Q: What does ML-r2SCAN shifted to the HSE06 gap give for tetragonal NaLaMg2F8 in I422?
A: The birefringence at 589 nm is 0.0078.

Q: What does ML-r2SCAN shifted to the HSE06 gap give for Lu4Al4O11 in P1?
A: The birefringence at 589 nm is 0.157.

Task: estimate the ML-r2SCAN+U shifted to the HSE06 gap result for Sr3Cd3Co6O16 in Amm2.
Answer: birefringence at 589 nm 0.37

Task: estimate the ML-r2SCAN+U shifted to the HSE06 gap result for monoclinic K5Co3F14 in P2_1/c.
Answer: birefringence at 589 nm 0.0223

Task: estimate the ML-r2SCAN shifted to the HSE06 gap result for SrCr2O4(PO4)2 in P21/c.
Answer: birefringence at 589 nm 0.089

Q: What does ML-r2SCAN+rVV10 shifted to the HSE06 gap give for orthorhombic Sr3TiGeP4 in Ima2?
A: The birefringence at 589 nm is 0.82.

Task: estimate the ML-r2SCAN+rVV10 shifted to the HSE06 gap result for monoclinic Ag2Cd3Br8 in C2/m.
Answer: birefringence at 589 nm 0.031

Q: What does ML-r2SCAN+rVV10 shifted to the HSE06 gap give for monoclinic C12H19LaO7 in P2_1?
A: The birefringence at 589 nm is 0.052.

Task: estimate the ML-r2SCAN+U shifted to the HSE06 gap result for Sr6Ca4VF27 in P63.
Answer: birefringence at 589 nm 0.030

Q: What does ML-r2SCAN shifted to the HSE06 gap give for monoclinic La2MnIrS6 in P2_1/c?
A: The birefringence at 589 nm is 0.52.

Q: What does ML-r2SCAN shifted to the HSE06 gap give for trigonal ordered Mg0.2Zn0.8Te in P3m1?
A: The birefringence at 589 nm is 0.0206.

Task: estimate the ML-r2SCAN+rVV10 shifted to the HSE06 gap result for monoclinic K6Ta4S25 in C2/c.
Answer: birefringence at 589 nm 0.230